P212121 Rb2S5(001) on F-43m ScNiSb(100)
functional: ML-r2SCAN+rVV10 with HSE06 band edges
Ev(Rb2S5) - Ev(ScNiSb): -1.7 eV

ZnSnO3 [R3c], Ti_Sn center, in the growth regime where the defect forms most readily
functional: ML-r2SCAN with HSE06 band edges
remark: further charges may be stable
E_form (EF at midgap): 0.3 eV

Zr4AlC2Se [P-6m2]
functional: ML-r2SCAN
K0: 144 GPa

Ag3La3HfS8 [R-3m]
functional: ML-r2SCAN
electron band mass: 1.0 m_e

1L-ZrSe2 contacted by Fe(100)
functional: ML-r2SCAN+rVV10
rigid work of separation: 1.6 J/m^2

Ia-3 Y2O3(110) on Pm-3m Sr3BiN(110)
functional: ML-r2SCAN+rVV10 with HSE06 band edges
Ev(Y2O3) - Ev(Sr3BiN): -4.2 eV

AuSnTe3 (100) surface [P-1]
functional: ML-RPBE
Ead of C using RPBE: 4.5 eV

Ba3Ag3Ga [C2/m]
functional: ML-r2SCAN, quasi-harmonic to first order
mean linear thermal expansion coefficient at 300 K from r2SCAN: 19 ppm/°C

Ca12N [P-3m1]
functional: ML-r2SCAN
G: 10 GPa

Pt5MnBi5 [Fddd]
functional: ML-r2SCAN
G: 24 GPa

Y2Si [C2/m]
functional: ML-r2SCAN
estimated band-gap energy: 0.0 eV

Sc5Zr3N8 [P-3m1]
functional: ML-PBEsol
K0: 237 GPa

Ba2PdH2S10O34 [P-1]
functional: ML-r2SCAN
K0: 19 GPa

Tl4Bi3Se (201) surface [Cmmm]
functional: ML-PBEsol
WF: 4.0 eV

Sc3OsO [Cmcm]
functional: ML-r2SCAN
formation energy from the elements: -1.5 eV atom⁻¹

Ba5B8Zn4O21 [I4/m]
functional: ML-r2SCAN
electron band mass: 0.6 m_e

Mg2Al2S5 bilayer
functional: ML-r2SCAN+rVV10
remark: this method failed a lab check
reversible work of separation per unit interface area: 0.25 J/m^2

Mg10Cu6H5 (110) surface [P4mm]
functional: ML-r2SCAN
WF: 3.7 eV

LuCuO3 [Pna2_1]
functional: ML-r2SCAN+U
formation energy from the elements: -2.3 eV atom⁻¹

Cu2NF [I4_1/amd], N_F center
functional: ML-HSE06
remark: further charges may be stable
acceptor ionization energy (0/1-): 0.8 eV

monolayer h-BN on HfN(100)
functional: ML-r2SCAN+rVV10
rigid work of separation: 0.5 J/m^2

Ca6HfO8 [Fm-3m], F_O center, in the growth regime where the defect forms most readily
functional: ML-r2SCAN with HSE06 band edges
remark: further charges may be stable
E_form (EF at midgap): -1.0 eV

Hf5S4 [I4/m]
functional: ML-r2SCAN
G: 46 GPa

SrSiON glass (22.8 at.% Sr, 18.6 at.% Si, 55.7 at.% O and 2.9 at.% N)
functional: an ML model of a learned potential
mass density: 3.7 g/cm3